ML estimates for real and hypothetical materials (not calculations)

Within ML-r2SCAN meta-GGA, Al₂O₃–SiO₂–La₂O₃ glass (31.4 mol% Al₂O₃, 54 mol% SiO₂, 14.6 mol% La₂O₃) (remark: a learned potential made the glass) is found to have a formation energy of -3.19 eV/atom.
Within ML-r2SCAN+D3, Si₁₅Te₅₃Se₃₂ glass (at.%) (remark: a learned potential made the glass) is found to have a formation energy of -0.07 eV/atom.
Within ML-r2SCAN+D3, Ge₁₃Te₁₆Se₄₈S₂₃ glass (at.%) (remark: a learned potential made the glass) is found to have a formation energy of -0.02 eV/atom.
Si₀.₅₄Ta₀.₄₆O₁.₂₃N₀.₆₆ glass was studied in ML-r2SCAN meta-GGA (remark: a learned potential made the glass), where its formation energy equals -2.16 eV/atom.